Estimates, from a fitted model

For each compound: ML-estimated energy gap [electron-volts]; ML-estimated volume per atom [Å³]; ML-estimated shear modulus [GPa]
KInSiS4: 3.4, 25.9, 12
Ba2YbGaSe5 [Cmc21]: 1.8, 28.5, 21
Sn0.2Ge0.8S: 1.4, 21.7, 20
PbLuO2Br [I4/mmm]: 3.5, 19.49, 26
SbRuS: 1.0, 18.11, 90
CuIn0.8Al0.2S2: 1.7, 20.6, 28
Mn4P2Cl3: 2.1, 18.95, 23
Ti(CdSe2)2: 1.4, 26.2, 14